{"formula": "two-layer Sb₄Te₃S₃", "xc": "ML-r²SCAN+rVV10", "remark": "this method failed a lab check", "work of adhesion [J m⁻²]": 0.301}
{"formula": "Ca1 Cu2 S4 Sn1", "sg": "I4̄2m, No. 121", "xc": "ML-DFT-r2SCAN", "orientation-averaged linear expansion coefficient α(300 K) [10⁻⁶/K]": 9.3}
{"formula": "B11 Si1 Zr6", "sg": "P6̄2m, No. 189", "xc": "ML-DFT-PBEsol", "elastic shear modulus [GPa]": 202}
{"formula": "hexagonal NbN(101̄2) on top of L-Mg₂NF(101)", "xc": "ML-r²SCAN+rVV10 with HSE06 band edges", "remark": "this method failed a lab check", "E_c − E_F at the interface [eV]": 1.02}
{"formula": "Re1 Ta1 Te4", "sg": "P4/mmm, No. 123", "xc": "ML-DFT-r2SCAN", "B_0 [GPa]": 31.4}
{"formula": "In₀.₁₂₅Ga₀.₈₇₅As₀.₉₃₇₅P₀.₀₆₂₅/GaAsP (P fraction 0.6875) heterostructure grown on GaAs(110)", "xc": "ML-HSE06+SOC", "remark": "this method failed a lab check", "valence band offset ΔE_v (positive if lower in GaAs₀.₃₁₂₅P₀.₆₈₇₅) [eV]": 0.25}
{"formula": "I4/mmm Sm2O2Te(101) on R-3c IrF3(10-14)", "xc": "ML-r²SCAN+rVV10", "remark": "this method failed a lab check", "interfacial work of separation [J m⁻²]": 2.51}
{"formula": "Al1 Co1 La2 O6", "sg": "R3, No. 146", "xc": "ML-r²SCAN+U", "hole effective mass [m_e]": 5.5}
{"formula": "Ge₄₅Se₅₅ glass", "xc": "ML-r²SCAN+D3", "remark": "a learned potential made the glass", "formation energy per atom [eV atom⁻¹]": -0.16}
{"formula": "(SiO₂)₀.₅₂₂(HfO₂)₀.₃₆₇(Al₂O₃)₀.₁₁₁ glass", "xc": "ML-r²SCAN+rVV10", "remark": "a learned potential made the glass", "formation energy per atom [eV atom⁻¹]": -3.23}
{"formula": "ZnHfN", "sg": "Pmm2", "xc": "ML-DFT-r2SCAN", "predicted band gap [eV]": 0.00}
{"formula": "Mn1 O6 Sm2 Ti1", "sg": "P2₁/c, No. 14", "xc": "ML-r²SCAN+U and HSE06", "static dielectric constant": 27.5}
{"formula": "As₄Sb₅Te₉₁ glass", "xc": "ML-r²SCAN+rVV10", "remark": "a learned potential made the glass", "formation energy per atom [eV atom⁻¹]": 0.12}
{"formula": "Al8 Sc12 Se25", "sg": "Immm, No. 71", "xc": "ML-r²SCAN+rVV10", "predicted band gap [eV]": 0.00}
{"formula": "Ba2 Pt3", "sg": "P3̄m1, No. 164", "case": "(0001)-oriented surface", "xc": "ML-DFT-r2SCAN", "work function [eV]": 2.42}
{"formula": "V2Ga5 on N-terminated diamond(001)", "xc": "ML-r²SCAN with HSE06 band edges", "remark": "this method failed a lab check", "E_c − E_F at the interface [eV]": 3.26}
{"formula": "Ag2 Cd1 Ge1 Se4", "sg": "I4̄2m, No. 121", "case": "Ge-site Sb (SbGe)", "xc": "ML-r²SCAN+rVV10 with HSE06 band edges", "remark": "further charges may be stable", "(+/0) CTL above the VBM [eV]": 0.70}
{"formula": "Zr₀.₆₁La₀.₂₄Hf₀.₁₅O₁.₅₆₁N₀.₂₁₃ glass", "xc": "ML-r²SCAN with HSE06's shift", "remark": "a learned potential made the glass; this method failed a lab check", "predicted Tauc-plot optical bandgap [eV]": 3.94}
{"formula": "As3 Bi2 Na3 S9", "sg": "Amm2, No. 38", "xc": "ML-r²SCAN+rVV10", "m_e* [m_e]": 0.52}
{"formula": "Cr2 Fe1 Ge1 Rh2 Zr1", "sg": "P6̄m2, No. 187", "case": "(112̄2)-oriented surface", "xc": "ML-DFT-r2SCAN", "surface energy [J m⁻²]": 1.92}
{"formula": "amorphous Ti78W18Hf4", "xc": "ML-DFT-r2SCAN", "remark": "a learned potential made the glass", "mass per unit volume [g/cm3]": 7.54}
{"formula": "C7 Cr1 Ga3 Mg4 Mo3 Sc2", "sg": "C2/m, No. 12", "xc": "ML-DFT-r2SCAN", "B_0 [GPa]": 118}
{"formula": "InGaAs (In fraction 0.625)/Ge heterostructure grown on GaAs(001)", "xc": "ML-HSE06+SOC", "remark": "this method failed a lab check", "valence band offset ΔE_v (positive if lower in Ge) [eV]": -0.31}
{"formula": "La3NBr6", "sg": "Pbca", "case": "(010) surface, from the bulk band edges", "xc": "ML-DFT-r2SCAN", "E_vac − E_VBM [eV]": 6.64}
{"formula": "K₄Ta₄O₁₂·2H₂O", "sg": "P1̄, No. 2", "xc": "ML-DFT-HSE06", "predicted band gap [eV]": 5.46}
{"formula": "amorphous Al80B15Ba5 oxynitride with 19% N", "xc": "ML-r²SCAN+rVV10", "remark": "a learned potential made the glass", "formation energy per atom [eV atom⁻¹]": -2.74}
{"formula": "Ba4 Mg4 U1", "sg": "P4₂/nmc, No. 137", "case": "(001)-oriented surface", "xc": "ML-RPBE", "ΔE_HCOO* (RPBE) [eV]": -3.02}
{"formula": "Ge₉As₄₅Se₄₆ glass", "xc": "ML-r²SCAN+rVV10", "remark": "a learned potential made the glass", "mass per unit volume [g/cm3]": 4.43}
{"formula": "LaIr2 on AlN(10-10)", "xc": "ML-r²SCAN with HSE06 band edges", "remark": "this method failed a lab check", "E_c − E_F at the interface [eV]": 3.21}
{"formula": "Ru4 Sn2 Ta1 Y1", "sg": "P4/mmm, No. 123", "xc": "ML-DFT-r2SCAN", "E_f [eV atom⁻¹]": -0.47}
{"formula": "PbFCl-type NdOCl(001) deposited on orthorhombic SrSi₆N₈(110), coincidence cell 2", "xc": "ML-r²SCAN+rVV10", "remark": "this method failed a lab check", "interfacial work of separation [J m⁻²]": 0.63}
{"formula": "Hf1 Pb1 Rb1 Se7 Sr1 Ta1", "sg": "P2₁/m, No. 11", "xc": "ML-r²SCAN+rVV10", "B_0 [GPa]": 30.2}